Approximate values from a learned model for possibly hypothetical materials

ML-DFT-r2SCAN run on Ca1 Cu1 Ni1 Ti1 (P-42m) finished: bulk modulus B = 67 GPa
ML-DFT-r2SCAN run on Ag2 B1 Co2 N1 Pt3 (I4/mmm) finished: bulk modulus B = 196 GPa
ML-DFT-r2SCAN run on Au1 Ga4 Sr2 Zr1 (Amm2) finished: bulk modulus B = 61 GPa
ML-DFT-r2SCAN run on Fe1 Ir2 Ni2 (P4/m) finished: bulk modulus B = 256 GPa
ML-DFT-r2SCAN run on Hf4VC2 (P63/mmc) finished: bulk modulus B = 143 GPa
ML-DFT-r2SCAN run on Al1 Hf2 Zn2 (P4/mbm) finished: bulk modulus B = 124 GPa
ML-r²SCAN+rVV10 run on Cl3 Hg1 Li1 (Pmn2₁) finished: bulk modulus B = 22.8 GPa
ML-DFT-r2SCAN run on Co5 Ge8 La1 Sc7 (I-4m2) finished: bulk modulus B = 102 GPa
ML-DFT-r2SCAN run on B10 Be1 Pa2 (P3m1) finished: bulk modulus B = 208 GPa
ML-DFT-r2SCAN run on As4 Fe3 Mn6 N2 (I4mm) finished: bulk modulus B = 86 GPa
ML-DFT-r2SCAN run on Au20 Be7 O40 Zn3 (R-3m) finished: bulk modulus B = 120 GPa
ML-DFT-r2SCAN run on Mg3Co2Al4Sn3 (I4/mmm) finished: bulk modulus B = 74 GPa
ML-r²SCAN+D4 run on Fr3Si5H5Pb2 (Pm) finished: bulk modulus B = 15.4 GPa
ML-DFT-r2SCAN run on Al1 Cu1 Ga2 La1 (I-4m2) finished: bulk modulus B = 88 GPa
ML-DFT-r2SCAN run on Ge1 Hf1 K2 O5 (Cmcm) finished: bulk modulus B = 93 GPa
ML-DFT-r2SCAN run on Cd1 Na2 Se4 Si1 (Pc) finished: bulk modulus B = 28.4 GPa